Machine-learning estimates, not calculations

When the As–Li complex (As_O–Li_i) in m-HfO2 is calculated with ML-estimated HSE06 (remark: shallow levels aren't counted), the (+6/+4) transition level above the valence band is 1.49 eV.